Estimates, from a fitted model

Columns: ML-estimated volume per atom [Å^3]; ML-estimated coefficient of thermal conductivity [W/(m K)]; ML-estimated enthalpy of formation ΔH_f [eV/atom]
K2NiH2As4N4O: 16.41 1.7 -0.32
BaAlAsO: 21.7 3.7 -2.0
Na<sub>6</sub>Sn<sub>2</sub>O<sub>7</sub>: 13.50 4.4 -1.9
AgHg<sub>2</sub>BrO<sub>5</sub>: 16.28 0.75 -0.29
Na2Cd(SiSe3)2: 26.3 0.8 -0.9
Rb<sub>2</sub>Zn<sub>2</sub>S<sub>3</sub>O<sub>12</sub>: 14.54 1.4 -1.8
H2S3Ta: 16.48 5.9 -0.69
Al<sub>2</sub>Ba<sub>4</sub>Br<sub>3</sub>La<sub>8</sub>NaO<sub>18</sub>: 17.99 1.5 -3.4
Sc<sub>2</sub>Ni (space group I4/mcm): 18.97 4.1 -0.38
Lu8S3ClO25: 12.90 3.0 -2.9
Tl<sub>2</sub>Cd<sub>3</sub>Te<sub>4</sub> (space group Ibam): 31.7 0.51 -0.39
CsCu<sub>2</sub>P<sub>2</sub>Se<sub>5</sub>: 26.2 0.9 -0.42
CsCaH<sub>6</sub>N<sub>3</sub>: 12.38 2.0 -0.48
I₃N₇Pb: 24.6 1.4 0.35
Er<sub>4</sub>Si<sub>3</sub>O<sub>12</sub>: 12.61 4.1 -3.7
CsSb<sub>2</sub>VO<sub>8</sub>: 15.90 2.2 -1.9
BaLi<sub>2</sub>V<sub>2</sub>O<sub>7</sub>: 13.39 1.9 -2.7
Nd<sub>2</sub>Ti<sub>2</sub>Se<sub>2</sub>O<sub>5</sub>: 16.18 2.5 -3.1
SiW3: 14.74 35 -0.13
DyHoSe<sub>3</sub>: 25.2 1.1 -2.1
EuGaAs<sub>2</sub> (space group R-3c): 24.6 2.6 -0.9
BC9As2Br2Cl5F2: 19.72 1.4 -0.21
BrCl<sub>8</sub>Sb: 29.9 1.0 -0.53
Tb2Si4Sn6Au: 22.9 14 -0.37
Se0.24Nb2.76Pt: 17.10 6.4 -0.44
EuAg<sub>6</sub>Rh<sub>3</sub>O<sub>9</sub>: 13.18 2.0 -0.9
KCa<sub>2</sub>Co<sub>3</sub>C<sub>4</sub>O<sub>9</sub>: 13.67 3.4 -1.7
Rb5CdAg4F15 (space group P63/mmc): 17.02 1.2 -2.1
CsNiZr<sub>3</sub>: 29.4 6.0 -0.17
NiSb<sub>0.95</sub>Cl<sub>0.05</sub>S: 17.39 11 -0.40
RbHgAuS<sub>2</sub>: 27.3 0.62 -0.60
TlCaC<sub>3</sub>BrO<sub>4</sub>: 16.98 1.5 -1.4